Machine-learning estimates for materials that may not exist (not simulated directly).

Q: What does ML-r2SCAN+rVV10 give for ordered SnTe0.5S1.5 (No. 8)?
A: The second-order elastic constant C33 is 93 GPa.

Task: estimate the ML-DFT-r2SCAN result for La2Pd2Bi (No. 127).
Answer: T_vis of a 10 nm film 29.0 %

Q: What does ML-DFT-r2SCAN give for TaV2Ti2 (No. 166)?
A: The density of states at the Fermi level with spin-orbit coupling is 1.02 per eV per atom.

Q: What does ML-DFT-r2SCAN give for Mg2ZrGa5 (No. 17)?
A: The width of the energy range where the principal components of Re ε differ in sign is 0.000 eV.

Q: What does ML-DFT-r2SCAN give for YCdS2Cl (No. 12) (for T = 300 K)?
A: The off-diagonal contribution to lattice thermal conductivity in percent is 14.8.

Task: estimate the ML-r2SCAN+SOC result for Na7Te10 (No. 155).
Answer: energy separation of the spin-split valence bands 12.82 meV

Task: estimate the ML-r2SCAN, of the electrons alone, at long wavelengths result for Pr3O4Br (No. 63).
Answer: refractive index anisotropy (Δn) 0.033

Task: estimate the ML-DFT-r2SCAN result for Ag2SnP2 (No. 5).
Answer: maximum phonon wavenumber 383 cm⁻¹

Q: What does ML-r2SCAN+rVV10 give for melt-quenched amorphous Zr24.6Al6.7B3.9O64.9 (remark: a learned potential made the glass)?
A: The mean cation coordination number is 5.88.

Q: What does ML-DFT-r2SCAN give for CaRhZnSn (No. 123)?
A: The negative ratio of transverse to axial strain is 0.311.

Task: estimate the ML-r2SCAN+rVV10 result for Sr(0001) (P63/mmc) on a CoAsS(100) (Pca21) substrate, fit 2.
Answer: interfacial dipole -2.25 eV

Q: What does ML-r2SCAN shifted to the HSE06 gap give for PbTiO4 (No. 109)?
A: The direct absorption coefficient at 589 nm is 0.0 per μm.